Machine-learning estimates for materials that may not exist

Formula & Space group & Case & Theory & Remark & Result \\
\hline
Ia$\bar{3}$d Y$_3$Al$_5$O$_{12}$(110)/R$\bar{3}$m Ba$_2$NF(10$\bar{1}$4) & - & - & ML-r2SCAN+rVV10 with HSE06 band edges & - & valence band offset ΔE$_v$ (positive if lower in the substrate) -3.1 eV \\
C10H4Ba2O9 & C2/c & (11-2) surface & ML-r2SCAN & - & surface energy per unit area 0.3 J/m2 \\
Ta2Fe3Be & R-3m & - & ML-r2SCAN & - & heat of formation -0.1 eV atom⁻¹ \\
Ta$_3$Nb$_3$Ir$_{22}$ & R3, rhombohedral & - & ML-r2SCAN & - & modulus of elasticity in shear 202 GPa \\
La4Ti3RuO14 & P21212 & - & ML-r2SCAN+U & - & m$_h$* 10 m0 \\
Sc$_{0.7}$Mg$_{0.3}$O$_{1.35}$ on a GaN substrate & - & - & ML-r2SCAN with hybrid band edges & a learned potential made the glass; this method failed a lab check & conduction band discontinuity (insulator minus the semiconductor) 1.7 eV \\
amorphous Ge27S63Se10 & - & - & ML-r2SCAN+D3 & a learned potential made the glass & energy of formation per atom -0.2 eV atom⁻¹ \\
Sc6MoO9Br6 & Pc & - & ML-r2SCAN+D4 & - & heat of formation -2.9 eV atom⁻¹ \\